FeAl3In2 (Pbcn, No. 60) was studied in ML-DFT (PBEsol), where its electrical resistivity at 300 K equals 63 micro-ohm cm.
Si4Ru4Ni (P-3m1, No. 164) was studied in ML-r2SCAN meta-GGA, where its enthalpy of formation equals -0.50 eV atom⁻¹.